1. PbHfO₃–SrHfO₃ heterointerface, coherently strained to (001)-oriented PbZr₀.₇₅Sn₀.₂₅O₃: an ML model of a dielectric-dependent hybrid + SOC (remark: this method failed a lab check) conduction band offset of the second layer with respect to the first layer 1.69 eV
2. β-Al₁.₂₅Ga₀.₇₅O₃–β-Al₀.₇₅In₀.₂₅GaO₃ heterointerface, coherently strained to (001)-oriented β-Al₀.₇₅Ga₁.₂₅O₃: an ML model of a dielectric-dependent hybrid + SOC (remark: this method failed a lab check) conduction band offset of the second layer with respect to the first layer -0.76 eV
3. KTaO₃–KTa₀.₂₅Nb₀.₇₅O₃ heterointerface, coherently strained to (001)-oriented YInO₃: an ML model of a dielectric-dependent hybrid + SOC (remark: this method failed a lab check) conduction band offset of the second layer with respect to the first layer -0.58 eV
4. Y₀.₅Bi₀.₅ScO₃–BaHf₀.₂₅Ti₀.₇₅O₃ heterointerface, coherently strained to (001)-oriented LaGaO₃: an ML model of a dielectric-dependent hybrid + SOC (remark: this method failed a lab check) conduction band offset of the second layer with respect to the first layer -1.78 eV
5. K0.5Ag0.5TaO3/PbZr0.25Ge0.75O3 on LaGaO3(001): an ML model of a dielectric-dependent hybrid + SOC (remark: this method failed a lab check) conduction band offset of the second layer with respect to the first layer 0.23 eV
6. PbTiO₃–KTa₀.₇₅Sb₀.₂₅O₃ heterointerface, coherently strained to (001)-oriented Ba₀.₅Sr₀.₅TiO₃: an ML model of a dielectric-dependent hybrid + SOC (remark: this method failed a lab check) conduction band offset of the second layer with respect to the first layer 0.35 eV
7. PbZrO3/BiScO3 on NaNbO3(001): an ML model of a dielectric-dependent hybrid + SOC (remark: this method failed a lab check) conduction band offset of the second layer with respect to the first layer 0.41 eV
8. β-In0.25Ga1.75O3/β-AlIn0.5Ga0.5O3 on β-AlGaO3(001): an ML model of a dielectric-dependent hybrid + SOC (remark: this method failed a lab check) conduction band offset of the second layer with respect to the first layer 0.25 eV
9. Ba₀.₅Pb₀.₅SnO₃–Ba₀.₅Pb₀.₅HfO₃ heterointerface, coherently strained to (001)-oriented BaSnO₃: an ML model of a dielectric-dependent hybrid + SOC (remark: this method failed a lab check) conduction band offset of the second layer with respect to the first layer 1.98 eV
10. KTaO₃–PbSn₀.₅Ti₀.₅O₃ heterointerface, coherently strained to (001)-oriented PbTiO₃: an ML model of a dielectric-dependent hybrid + SOC (remark: this method failed a lab check) conduction band offset of the second layer with respect to the first layer 0.38 eV
11. LaScO₃–AgSbO₃ heterointerface, coherently strained to (001)-oriented PrScO₃: an ML model of a dielectric-dependent hybrid + SOC (remark: this method failed a lab check) conduction band offset of the second layer with respect to the first layer -4.04 eV
12. KNbO₃–Na₀.₅Ag₀.₅TaO₃ heterointerface, coherently strained to (001)-oriented SrZr₀.₅Ti₀.₅O₃: an ML model of a dielectric-dependent hybrid + SOC (remark: this method failed a lab check) conduction band offset of the second layer with respect to the first layer 0.90 eV
13. KTaO₃–Ba₀.₅Pb₀.₅Hf₀.₇₅Ti₀.₂₅O₃ heterointerface, coherently strained to (001)-oriented KTaO₃: an ML model of a dielectric-dependent hybrid + SOC (remark: this method failed a lab check) conduction band offset of the second layer with respect to the first layer 0.68 eV
14. CaTiO3/PbTiO3 on Ba0.5Pb0.5TiO3(001): an ML model of a dielectric-dependent hybrid + SOC (remark: this method failed a lab check) conduction band offset of the second layer with respect to the first layer -0.27 eV
15. β-Ga₂O₃–β-Al₁.₅Ga₀.₅O₃ heterointerface, coherently strained to (010)-oriented β-Ga₂O₃: an ML model of a dielectric-dependent hybrid + SOC (remark: this method failed a lab check) conduction band offset of the second layer with respect to the first layer 1.46 eV
16. PbZr₀.₂₅Ge₀.₇₅O₃–LaAlO₃ heterointerface, coherently strained to (001)-oriented CaSnO₃: an ML model of a dielectric-dependent hybrid + SOC (remark: this method failed a lab check) conduction band offset of the second layer with respect to the first layer 1.52 eV
17. β-Al₁.₂₅In₀.₅Ga₀.₂₅O₃–β-Al₀.₇₅Ga₁.₂₅O₃ heterointerface, coherently strained to (010)-oriented β-Al₁.₂₅Ga₀.₇₅O₃: an ML model of a dielectric-dependent hybrid + SOC (remark: this method failed a lab check) conduction band offset of the second layer with respect to the first layer 0.54 eV
18. β-Al₀.₇₅In₀.₂₅GaO₃–β-Al₀.₇₅Ga₁.₂₅O₃ heterointerface, coherently strained to (−201)-oriented β-Al₁.₅Ga₀.₅O₃: an ML model of a dielectric-dependent hybrid + SOC (remark: this method failed a lab check) conduction band offset of the second layer with respect to the first layer 0.17 eV
19. β-Al0.5Ga1.5O3/β-Al0.75In0.5Ga0.75O3 on β-Al1.5In0.25Ga0.25O3(010): an ML model of a dielectric-dependent hybrid + SOC (remark: this method failed a lab check) conduction band offset of the second layer with respect to the first layer -0.61 eV
20. β-Al1.25In0.5Ga0.25O3/β-Al0.25In0.25Ga1.5O3 on β-AlGaO3(−201): an ML model of a dielectric-dependent hybrid + SOC (remark: this method failed a lab check) conduction band offset of the second layer with respect to the first layer -0.47 eV
21. BaSnO₃–KNbO₃ heterointerface, coherently strained to (001)-oriented SrZrO₃: an ML model of a dielectric-dependent hybrid + SOC (remark: this method failed a lab check) conduction band offset of the second layer with respect to the first layer 0.12 eV
22. PbGeO₃–SrHfO₃ heterointerface, coherently strained to (001)-oriented Ba₀.₅Pb₀.₅TiO₃: an ML model of a dielectric-dependent hybrid + SOC (remark: this method failed a lab check) conduction band offset of the second layer with respect to the first layer 3.95 eV
23. β-Al0.75In0.5Ga0.75O3/β-Ga2O3 on β-Al0.25In0.25Ga1.5O3(010): an ML model of a dielectric-dependent hybrid + SOC (remark: this method failed a lab check) conduction band offset of the second layer with respect to the first layer -0.02 eV
24. LaLuO₃–BaHf₀.₇₅Sn₀.₂₅O₃ heterointerface, coherently strained to (001)-oriented LaAl₀.₅Y₀.₅O₃: an ML model of a dielectric-dependent hybrid + SOC (remark: this method failed a lab check) conduction band offset of the second layer with respect to the first layer -1.30 eV